These calculated values have been blurred a little, so none is exact

## hafnia (P21/c), F interstitial migration, monoclinic, q = -1
approximate DFT-HSE06 results
2D migration barrier in the (1 0 0) plane: 1.09 eV

## HfZrO4 (Pc), C on O's site next to Ga on Hf's site, an ordered alloy
approximate DFT-HSE06 results
remark: the host may rearrange around C_O(+4)
Eb (positive = bound) for EF = Ev + Eg/2: 2.81 eV

## tetragonal rutile stannic oxide, Sb-Ga pair (Sb_Sn–Ga_Sn)
approximate DFT-HSE06 results
(+/0) level relative to the valence band maximum: 0.39 eV

## monoclinic gallium(III) oxide, N-Mg pair (N_O–Mg_Ga)
approximate DFT-HSE06 results
Eb (positive = bound) for EF = Ev + Eg/2: -0.08 eV

## zinc-blende GaAs (F-43m), As on Ga's site next to In on Ga's site
approximate DFT-HSE06 results
Eb (positive = bound) for As_Ga^0 + In_Ga^0 -> (As_Ga-In_Ga)^0: 0.05 eV

## silicon nitride (P63/m), Br interstitial migration, β-phase, q = +1
approximate DFT-r2SCAN results
E_mig along [0 0 1]: 0.05 eV

## hafnon (hafnium orthosilicate), H-Ti pair (H_i–Ti_Hf)
approximate DFT-HSE06 results
Eb (positive = bound) for Ti_Hf^0 + H_i^+ -> (Ti_Hf-H_i)^+: 0.71 eV

## m-zirconium dioxide, Mg-Al pair (Mg_Zr–Al_Zr)
approximate DFT-HSE06 results
remark: the host may rearrange around Al_Zr–Mg_Zr(0)
Eb (positive = bound) for neutral defects: 0.87 eV

## zircon (ZrSiO4), H-vacancy pair (H_i–Vac_Zr)
approximate DFT-HSE06 results
remark: the host may rearrange around v_Zr–H_i(+1)
(+/−) level relative to the valence band maximum: 1.4 eV

## boron nitride (P63/mmc), vacancy-assisted diffusion of substitutional S on N sites, hexagonal, q = +2
approximate DFT-r2SCAN results
remark: The guest and the vacancy have formal charges of one sign, so they may repel, and be kept together only by the definition; At the highest saddle the closed shell isn't the lowest electronic state
three-dimensional migration energy: 5.21 eV

## wurtzite beryllia (P63mc), vacancy-vacancy pair (Vac_Be–Vac_Be)
approximate DFT-HSE06 results
remark: v_Be–v_Be(+2) can rearrange into a lower defect; v_Be–v_Be(+1) can rearrange into a lower defect; the host may rearrange around v_Be–v_Be(+1); v_Be–v_Be can rearrange into a lower defect
(2+/+) level relative to the valence band maximum: 0.24 eV

## zinc-blende SiGe (F-43m), B on Ge's site next to Ga on Si's site, an ordered alloy
approximate DFT-HSE06 results
Eb (positive = bound) for neutral defects: -0.2 eV

## Cu2O (Pn-3m), vacancy of Cu next to interstitial H
approximate DFT-HSE06 results
remark: the host may rearrange around H_i(-1)
Eb (positive = bound) for n-type limit, EF = Ec: 0.71 eV

## α-quartz SiO2 (P3221), Ge on Si's site next to interstitial Cu
approximate DFT-HSE06 results
remark: the host may rearrange around Ge_Si–Cu_i(-1)
(+/−) level's depth below the conduction band minimum: 3.19 eV

## anatase (titania), Y-N pair (Y_Ti–N_O)
approximate DFT-HSE06 results
Eb (positive = bound) for N_O^- + Y_Ti^- -> (N_O-Y_Ti)^2-: -0.67 eV

## zinc telluride, Al-Al pair (Al_Zn–Al_Zn)
approximate DFT-HSE06 results
Eb (positive = bound) for p-type limit, EF = Ev: -0.18 eV

## 4H-SiC (P63mc), vanadium (V, which isn't a vacancy) on Si's site next to a vacancy of C
approximate DFT-HSE06 results
(0/−) level relative to the valence band maximum: 1.35 eV

## silicon, Sb-Sb pair (Sb_Si–Sb_Si)
approximate DFT-HSE06 results
(+/0) level relative to the valence band maximum: 1.36 eV

## LAO (R-3c), He interstitial migration, rhombohedral, q = 0
approximate DFT-HSE06 results
three-dimensional migration energy: 0.75 eV

## cubic diamond (carbon), Ge-Ge pair (Ge_C–Ge_C)
approximate DFT-HSE06 results
Eb (positive = bound) for Ge_C^0 + Ge_C^0 -> (Ge_C-Ge_C)^0: -2.52 eV

## AlN (P63mc), Mg migration by the vacancy mechanism, wurtzite, on Al's site, paired with a vacancy of Al, charge -4
approximate DFT-r2SCAN results
remark: The guest and the vacancy have formal charges of one sign, so they may repel, and be kept together only by the definition
2D migration barrier in the (0 0 1) plane: 2.33 eV

## θ-Al2O3 (C2/m), interstitial H
approximate DFT-HSE06 results
(+/−) level relative to the valence band maximum: 4.48 eV

## lanthana (P-3m1), vacancy-assisted diffusion of substitutional Zr on La sites, hexagonal, q = -2
approximate DFT-HSE06 results
2D migration barrier in the (0 0 1) plane: 1.66 eV

## IGZO (P2/m), H-vacancy pair (H_i–Vac_In), chemically ordered alloy
approximate DFT-HSE06 results
Eb (positive = bound) for Vac_In^2- + H_i^+ -> (Vac_In-H_i)^-: 2.1 eV